- La2TiO5(100) (Pnma)/KCl(100) (Fm-3m): ML-r2SCAN+rVV10 with HSE06 band edges conduction offset (film less substrate) -0.45 eV
- ScAl3C3(10-10) (P63/mmc)/Sr2PdO3(001) (Immm): ML-r2SCAN+rVV10 with HSE06 band edges conduction offset (film less substrate) 0.13 eV
- GaP(110) (F-43m)/SrO(100) (Fm-3m): ML-r2SCAN+rVV10 with HSE06 band edges conduction offset (film less substrate) -1.54 eV
- SrZnO2(001) (Pnma)/Rb2Te(111) (Fm-3m): ML-r2SCAN+rVV10 with HSE06 band edges conduction offset (film less substrate) 0.08 eV